Estimates for ideal, clean interfaces

| Crystal | Theory | Remark | Result |
|---|---|---|---|
| magnesium(0001) deposited on strontium chloride (111) | ML-predicted r2SCAN+rVV10 | this method failed a lab check: work of separation | ideal work of separation (W_sep) 0.14 J/m2 |
| tricalcium tungstate (101̄) deposited on neodymium oxyselenide (011̄1) | ML-predicted r2SCAN+rVV10 | - | ideal work of separation (W_sep) 1.42 J/m2 |
| calcium chloride (100) deposited on Ag₂GeS₃(110) | ML-predicted r2SCAN+rVV10 | - | ideal work of separation (W_sep) 0.23 J/m2 |
| Im-3m Ta(110) on C2/m BiSe2(10-1) | ML-predicted r2SCAN+rVV10 | this method failed a lab check: work of separation | ideal work of separation (W_sep) 3.34 J/m2 |
| Fm-3m Co2MnSi(110) on R-3c NdAlO3(10-14) | ML-predicted r2SCAN+rVV10 | this method failed a lab check: work of separation | ideal work of separation (W_sep) 1.37 J/m2 |
| yttrium diboride (101̄1) deposited on Zn₂PN₃(100) | ML-predicted r2SCAN+rVV10 | this method failed a lab check: work of separation | ideal work of separation (W_sep) 1.71 J/m2 |
| cerium(001)–calcium stannate (001) (orthorhombic perovskite structure) interface | ML-predicted r2SCAN+rVV10 | this method failed a lab check: a work of adhesion's change between two substrates | separation work 3.62 J/m2 |
| BaNb₇O₉(001) deposited on zirconium dihydride (101) | ML-predicted r2SCAN+rVV10 | - | ideal work of separation (W_sep) 1.26 J/m2 |
| iron monoboride (210) deposited on gold(I) bromide (001) | ML-predicted r2SCAN+rVV10 | this method failed a lab check: work of separation | ideal work of separation (W_sep) 0.41 J/m2 |
| cobalt disilicide (110) deposited on bcc tungsten(110) | ML-predicted r2SCAN+rVV10 | - | ideal work of separation (W_sep) 4.76 J/m2 |
| AuSn(101̄0) deposited on iridium oxide (101) | ML-predicted r2SCAN+rVV10 | - | ideal work of separation (W_sep) 1.79 J/m2 |
| strontium indate (001) deposited on SiGe(110) | ML-predicted r2SCAN+rVV10 | - | ideal work of separation (W_sep) 1.71 J/m2 |